According to ML-r²SCAN+U, VInCl2F (space group P4/mmm, #123) (300 K) has an isotopically pure lattice thermal conductivity of 1.35 W/m·K.
At the ML-DFT (r2SCAN) level, ZnNiHgO3 (space group C2/m) (temperature: 300) shows an isotropic average of the lattice thermal conductivity tensor at 300 K without isotopic disorder (phonon Boltzmann equation, r2SCAN meta-GGA) of 7.3 W/m·K.
According to ML-r²SCAN+rVV10, SnZnRb2Te4 (space group Fddd, #70) (temperature: 300) has an isotropic average of the lattice thermal conductivity tensor at 300 K without isotopic disorder (phonon Boltzmann equation, r2SCAN meta-GGA) of 0.42 W/m·K.
At the ML-DFT (r2SCAN) level, CaNaKSiS4 (space group Cc, #9) shows an isotropic average of the lattice thermal conductivity tensor at 300 K without isotopic disorder (phonon Boltzmann equation, r2SCAN meta-GGA) of 0.93 W/m·K.
At the ML-r²SCAN+rVV10 level, AlLa3Se6 (space group Cmc2_1, #36) shows an isotropic average of the lattice thermal conductivity tensor at 300 K without isotopic disorder (phonon Boltzmann equation, r2SCAN meta-GGA) of 1.99 W/m·K.
At the ML-DFT (r2SCAN) level, Ra3BiRhO6 (space group P3m1) (at 300 K) shows an isotopically pure lattice thermal conductivity of 2.33 W/m·K.
According to ML-DFT (r2SCAN), Al2Ba3O6 (space group P-1, #2) (temperature: 300) has an isotropic average of the lattice thermal conductivity tensor at 300 K without isotopic disorder (phonon Boltzmann equation, r2SCAN meta-GGA) of 1.36 W/m·K.
According to ML-DFT (r2SCAN), Sr3K4Cs2Sb2O11 (space group C2/c, #15) (300 K) has an isotopically pure lattice thermal conductivity of 1.77 W/m·K.
At the ML-DFT (r2SCAN) level, C2HCuN4O2 (space group P2_12_12_1, #19) (300 K) shows an isotopically pure lattice thermal conductivity of 1.23 W/m·K.
According to ML-r²SCAN+rVV10, PuMgNa2S4 (space group P2/m, #10) has an isotropic average of the lattice thermal conductivity tensor at 300 K without isotopic disorder (phonon Boltzmann equation, r2SCAN meta-GGA) of 3.16 W/m·K.
At the ML-r²SCAN+U level, RbTiF4 (space group P4/nmm) (at 300 K) shows an isotopically pure lattice thermal conductivity of 1.42 W/m·K.
According to ML-DFT (r2SCAN), ScKRb2F6 (space group Fm-3m, #225) (300 K) has an isotopically pure lattice thermal conductivity of 0.91 W/m·K.
At the ML-r²SCAN+U level, MoRuTiO7 (space group P-1, #2) (300 K) shows an isotopically pure lattice thermal conductivity of 6.0 W/m·K.
At the ML-DFT (r2SCAN) level, Ag3In9La6P4Se18 (space group P3, #143) (temperature: 300) shows an isotropic average of the lattice thermal conductivity tensor at 300 K without isotopic disorder (phonon Boltzmann equation, r2SCAN meta-GGA) of 0.53 W/m·K.
At the ML-DFT (r2SCAN) level, GaTm3Te6 (space group Cmc2_1, #36) (temperature: 300) shows an isotropic average of the lattice thermal conductivity tensor at 300 K without isotopic disorder (phonon Boltzmann equation, r2SCAN meta-GGA) of 1.31 W/m·K.
According to ML-DFT (r2SCAN), GeC (space group P6_3mc, #186) (temperature: 300) has an isotropic average of the lattice thermal conductivity tensor at 300 K without isotopic disorder (phonon Boltzmann equation, r2SCAN meta-GGA) of 315 W/m·K.